compound	symmetry	case	method	remark	result
Sc3PdP	Pm-3m	-	ML-r²SCAN	-	elastic shear modulus 41 GPa
PdGeAs(110) surface	Pmn21, No. 31	-	ML-RPBE	-	C adsorption energy (RPBE) 3.8 eV
ordered Sr0.5Ca0.5SnO3	R3, No. 146	-	ML-r²SCAN0	-	ion-clamped dielectric constant 3.4
amorphous Bi64Si22Zr11Al3 oxide	-	-	ML-r²SCAN+rVV10	a learned potential made the glass	energy of formation from the elements -2.1 eV per atom
SnO2	I-42d	Al on Sn's site	ML-HSE	further charges may be stable	ε(+/0) − E_v 0.6 eV
6H-SiC(0001) contacted by HfIr3	-	-	ML-r²SCAN with HSE06 band edges	this method failed a lab check	barrier height Φ_Bn 1.2 eV
beryllium selenide (BeSe)	F-43m, No. 216	-	ML-r²SCAN+rVV10	-	static dielectric constant 7
CdZnTe2(001) contacted by YIr	-	-	ML-r²SCAN	-	energy per unit interface area -0.3 J/m2